Within ML-r²SCAN, Rh<sub>4</sub>Zn<sub>3</sub> (R-3, no. 148) is found to have a reflectance at a wavelength of 450 nm of 61.0 %.

BaMgAuAl (F-43m, no. 216) was studied in ML-r²SCAN, where its reflectance at a wavelength of 450 nm equals 48.7 %.

Pr3Sc7Pt4 (C2/m) was studied in ML-r²SCAN, where its reflectance at a wavelength of 450 nm equals 44.3 %.

Within ML-r²SCAN, MoPd<sub>4</sub>Ga (Pmmm, no. 47) is found to have a reflectance at a wavelength of 450 nm of 60.9 %.